Estimates from a network trained on simulations for possibly hypothetical materials:

amorphous silicon boron oxynitride (B/(Si+B) = 0.16, N/(N+O) = 0.2) / ML-r2SCAN+rVV10 (remark: a learned potential made the glass) / formation energy -2.45 eV atom⁻¹
amorphous Sn54Ti40In6 oxide / ML-r2SCAN+rVV10 (remark: a learned potential made the glass) / formation energy -2.39 eV atom⁻¹
amorphous Zr0.65P0.23B0.12 / ML-r2SCAN meta-GGA (remark: a learned potential made the glass) / formation energy -0.72 eV atom⁻¹
amorphous Si0.49As0.34Ge0.17 / ML-r2SCAN+rVV10 (remark: a learned potential made the glass) / formation energy 0.06 eV atom⁻¹
amorphous Te79S21 oxide / ML-r2SCAN+rVV10 (remark: a learned potential made the glass) / formation energy -1.23 eV atom⁻¹
amorphous Fe0.47W0.28B0.25 / ML-r2SCAN meta-GGA (remark: a learned potential made the glass) / formation energy 0.11 eV atom⁻¹
amorphous Ti44Ge29Bi27 oxide / ML-r2SCAN+rVV10 (remark: a learned potential made the glass) / formation energy -2.36 eV atom⁻¹
amorphous Fe0.63La0.17Si0.12Ta0.08 / ML-r2SCAN meta-GGA (remark: a learned potential made the glass) / formation energy 0.02 eV atom⁻¹